A mercury-for-copper substitution in CuGa2AsSe2 (I-4m2, #119) was studied in ML-DFT-HSE06 (remark: further charges may be stable), where its transition level above valence band (+1/0) equals 0.9 eV.
Within ML-DFT-HSE06, a gadolinium-for-cadmium substitution in Cd4SeS3 (Pmn21, #31) (remark: further charges may be stable; 4f levels left out) is found to have a transition level above valence band (+1/0) of 2.0 eV.